Estimates from a network trained on simulations for real and hypothetical materials (not first-principles results):

crystal	space group	case	theory	result
Be2PN3	Imm2	temperature: 300	ML-r2SCAN	average lattice thermal conductivity κ_L at 300 K without isotope scattering (Boltzmann transport equation, r2SCAN) 200 W m-1 K-1
MoTiCrO6	No. 102	at 300 kelvin	ML-r2SCAN+U	monoisotopic lattice thermal conductivity 7 W m-1 K-1
NbTiN3	No. 11	at 300 kelvin	ML-r2SCAN	monoisotopic lattice thermal conductivity 13 W m-1 K-1
BiSn4Ni2Y3Ca2O19	No. 2	-	ML-r2SCAN	average lattice thermal conductivity κ_L at 300 K without isotope scattering (Boltzmann transport equation, r2SCAN) 2.7 W m-1 K-1
InScLu2O5	No. 46	at 300 kelvin	ML-r2SCAN+U	monoisotopic lattice thermal conductivity 2.5 W m-1 K-1
AgLi2AsSe4	No. 31	temperature: 300	ML-r2SCAN+rVV10	average lattice thermal conductivity κ_L at 300 K without isotope scattering (Boltzmann transport equation, r2SCAN) 0.9 W m-1 K-1
CeLa2Cs2O6	No. 12	at 300 kelvin	ML-r2SCAN	monoisotopic lattice thermal conductivity 2.4 W m-1 K-1
BiMg2H	No. 129	at 300 kelvin	ML-r2SCAN	monoisotopic lattice thermal conductivity 2.7 W m-1 K-1
Cu3Cs2Se4	No. 69	at 300 kelvin	ML-r2SCAN+rVV10	monoisotopic lattice thermal conductivity 1.1 W m-1 K-1
ZnAgF5	No. 14	-	ML-r2SCAN	average lattice thermal conductivity κ_L at 300 K without isotope scattering (Boltzmann transport equation, r2SCAN) 2.2 W m-1 K-1
W2GdTlO8	No. 15	at 300 kelvin	ML-r2SCAN	monoisotopic lattice thermal conductivity 2.0 W m-1 K-1
LiNa2K3TeO6	No. 9	temperature: 300	ML-r2SCAN	average lattice thermal conductivity κ_L at 300 K without isotope scattering (Boltzmann transport equation, r2SCAN) 1.4 W m-1 K-1
MgAl6Ga2O13	P-1	-	ML-r2SCAN	average lattice thermal conductivity κ_L at 300 K without isotope scattering (Boltzmann transport equation, r2SCAN) 20 W m-1 K-1
AgLiO	No. 70	at 300 kelvin	ML-r2SCAN	monoisotopic lattice thermal conductivity 4 W m-1 K-1
Sc6SeO12	No. 148	at 300 kelvin	ML-r2SCAN	monoisotopic lattice thermal conductivity 7 W m-1 K-1
Cu6SiAs4Se4S9	P213	-	ML-r2SCAN+rVV10	average lattice thermal conductivity κ_L at 300 K without isotope scattering (Boltzmann transport equation, r2SCAN) 0.7 W m-1 K-1
Al2CaSiS6	No. 130	-	ML-r2SCAN+rVV10	average lattice thermal conductivity κ_L at 300 K without isotope scattering (Boltzmann transport equation, r2SCAN) 1.8 W m-1 K-1
Pb2NaCs3Si2	No. 112	temperature: 300	ML-r2SCAN	average lattice thermal conductivity κ_L at 300 K without isotope scattering (Boltzmann transport equation, r2SCAN) 0.26 W m-1 K-1
FeMgB14	No. 15	temperature: 300	ML-r2SCAN+rVV10	average lattice thermal conductivity κ_L at 300 K without isotope scattering (Boltzmann transport equation, r2SCAN) 15 W m-1 K-1
Mg15PtS16	Im-3m	temperature: 300	ML-r2SCAN	average lattice thermal conductivity κ_L at 300 K without isotope scattering (Boltzmann transport equation, r2SCAN) 5 W m-1 K-1
PdCd4Zn3Mn12O20	No. 146	at 300 kelvin	ML-r2SCAN	monoisotopic lattice thermal conductivity 5 W m-1 K-1
LaSbGeO6	P-31c	-	ML-r2SCAN	average lattice thermal conductivity κ_L at 300 K without isotope scattering (Boltzmann transport equation, r2SCAN) 8 W m-1 K-1
VGe3WO11	No. 15	at 300 kelvin	ML-r2SCAN	monoisotopic lattice thermal conductivity 6 W m-1 K-1
Tm2OS2	No. 14	at 300 kelvin	ML-r2SCAN	monoisotopic lattice thermal conductivity 4 W m-1 K-1